All results below come from a machine-learned surrogate that estimates what the named method would give; none is a calculation or measurement. Some random noise has been added.

In ML-predicted r2SCAN meta-GGA, the best-site segregation energy (interface minus semiconductor interior) associated with a single Ti interstitial at the VIr/Si(111) interface (remark: an idealized interface) is about -2.0 eV.
Method: ML-predicted r2SCAN+rVV10; property: separation energy per unit area (after relaxation, impurity kept on the side that minimizes the energy); structure: the Cd(0001)/LaOBr(001) interface with a sheet density of 3.5e14 C atoms per cm² (remark: this method failed a lab check: a work of adhesion's change between two substrates); value: 0.2 J/m2.
ML-predicted r2SCAN meta-GGA relaxed work of separation for Au(001) on TiSi(110) with N at a coverage of 1/3 ML trapped beneath the film (remark: not checked against measurements): 1.8 J/m2.
For Re on Al's site next to interstitial Na in zinc-blende AlAs (F-43m), ML-predicted HSE06 hybrid DFT gives the pairing energy (neutral pair from neutral constituents, energy released on pairing) as about 0.4 eV.
[ML-predicted HSE06 hybrid DFT] The neutral-pair binding energy for substitutional P on the Se site immediately neighbouring a single Ni adatom in monolayer WSe$_2$ is 2.1 eV.
We report the ML-predicted r2SCAN meta-GGA segregation energy (dopant energy at the best interface site minus that inside the semiconductor) for AuAl$_2$ on Si(001) with As substituting for Si at the interface (remark: an idealized interface) as -0.8 eV.
The energy of segregation (dopant at the optimal interface site minus dopant in the semiconductor) for substitutional Sb on the Ge site in the interfacial region of TaSi$_2$/Ge(110) (remark: an idealized interface), according to ML-predicted r2SCAN meta-GGA, is -1.2 eV.
Density functional theory with ML-predicted HSE06 hybrid DFT puts the binding energy of the complex (positive = bound) for neutral defects for a Sb substitutional on Si adjacent to C in an interstitial position in zincblende SiGe (F-43m, no. 216, alloy with ordered site occupancy) at 0.9 eV.
For the Au(111)/RuO$_2$(110) boundary decorated with Mn at 0.73 monolayer coverage (remark: not checked against measurements), we find the ML-predicted r2SCAN meta-GGA relaxed work of separation to be about 1.80 J/m2.
The ML-predicted r2SCAN meta-GGA segregation energy (dopant energy at the best interface site minus that inside the semiconductor) for one Ta atom in an interstitial position placed at the YB$_2$-on-Si(111) interface (remark: an idealized interface) is -1.3 eV.
Result for Co on Si's site next to Sr on Si's site in zinc-blende SiGe (F-43m, an ordered alloy), ML-predicted HSE06 hybrid DFT level, pairing energy (positive means attraction) for neutral pair from neutral constituents: 0.9 eV.
When an interstitial Mn atom located at the Si(001)/a-Ta$_{0.7}$La$_{0.3}$O$_{2.2}$ boundary (remark: an idealized interface; a learned potential made the glass) is treated with ML-predicted r2SCAN meta-GGA, the best-site segregation energy (interface minus semiconductor interior) is -0.1 eV.
The ML-predicted r2SCAN meta-GGA number for the interfacial segregation energy (energy at the preferred interface site, taking the semiconductor interior as zero) of an interstitial Cr atom located at the Si(001)/a-HfTiO$_4$ boundary (remark: an idealized interface; a learned potential made the glass) is 0.6 eV.
The ML-predicted r2SCAN meta-GGA number for the interfacial segregation energy of a single Mo interstitial sitting between the Ni$_2$Si (Co2Si type) film and the SiGe(001) surface (remark: an idealized interface) is -2.3 eV.
If ML-predicted HSE06 hybrid DFT is used for the gold interstitial next to the sulfur interstitial in 3C-silicon carbide, the resulting pair binding energy (neutral pair from neutral constituents, > 0 is attractive) is 2.00 eV.
The binding energy Eb (positive means attraction) for neutral pair from neutral constituents for Al at an interstitial site paired with Nb at the La position in hexagonal lanthanum oxide, according to ML-predicted HSE06 hybrid DFT, is 1.35 eV.
